| compound | symmetry | theory | result |
|---|---|---|---|
| monoclinic Sb$_{2}$OS$_{2}$ | C2/m, no. 12 | ML-r2SCAN and r2SCAN+rVV10 | electronic permittivity 8 |
| monoclinic lanthanum yttrium gallium oxide (LaY$_{2}$GaO$_{6}$) | Cc, no. 9 | ML-r2SCAN | electronic permittivity by r2SCAN 4.0 |
| orthorhombic potassium calcium iodide (KCaI$_{3}$) | Pmna, no. 53 | ML-HSE06 | electronic permittivity 3.2 |
| Li10Mn2Co3S6O28 | P2221 | ML-HSE06 | electronic permittivity 2.7 |
| triclinic KLaON$_{4}$H | P-1, no. 2 | ML-HSE06 | electronic permittivity 3.2 |
| orthorhombic strontium neodymium vanadium oxide (SrNd$_{3}$VO$_{8}$) | Cmcm, no. 63 | ML-HSE06 | electronic permittivity 3.7 |
| triclinic LiCaYMg$_{3}$N$_{4}$ | P1, no. 1 | ML-r2SCAN | electronic permittivity by r2SCAN 5.5 |
| cubic sodium silver iron fluoride (Na$_{2}$AgFeF$_{6}$) | Fm-3m, no. 225 | ML-r2SCAN+U and HSE06 | electronic permittivity 2.3 |
| ThO2 | P21/c | ML-r2SCANh | electronic permittivity 4.3 |
| rhombohedral BaLi$_{2}$TaVO$_{7}$ | R3, no. 146 | ML-r2SCAN | electronic permittivity by r2SCAN 3.9 |
| Cs3NaTe3S9 | P2/c | ML-r2SCAN and HSE06 | electronic permittivity 5.2 |
| monoclinic actinium praseodymium tantalum oxide (AcPrTa$_{6}$O$_{18}$) | P2$_{1}$/m, no. 11 | ML-HSE06 | electronic permittivity 4.4 |
| tetragonal cesium lead oxide (Cs$_{2}$Pb$_{2}$O$_{3}$) | I4$_{1}$/amd, no. 141 | ML-r2SCAN | electronic permittivity by r2SCAN 4.1 |
| orthorhombic ordered CdTe$_{0.25}$Se$_{0.75}$ | Pmm2, no. 25 | ML-B3LYP | electronic permittivity 6.4 |
| Ca3BeS4 | P-43m | ML-HSEsol | electronic permittivity 3.7 |
| trigonal yttrium gallium chromium oxide (Y$_{3}$Ga$_{3}$Cr$_{2}$O$_{12}$) | P3m1, no. 156 | ML-HSE06 | electronic permittivity 4.1 |